Machine-learning estimates (not first-principles results):

Crystal; Space group; Functional; Isochoric specific heat at 298 K [J/(g K)]
CsPt₂S₃; R-3m; ML-r2SCAN meta-GGA; 0.217
YbPt₃Si; P4mm; ML-r2SCAN meta-GGA; 0.149
BaRhSn3; I4mm; ML-r2SCAN meta-GGA; 0.206
C7H7SeO6Zn; C2/c; ML-r²SCAN+rVV10; 0.756
CaCoTi₂O₆; P4₂mc; ML-r²SCAN+U; 0.661
Cu₃InO₃; P-1; ML-r2SCAN meta-GGA; 0.410
C₆H₅Ag₂ClO₅S; P2₁/c; ML-r2SCAN meta-GGA; 0.578
BaSr2CaSb2O; I4mm; ML-r²SCAN+rVV10; 0.272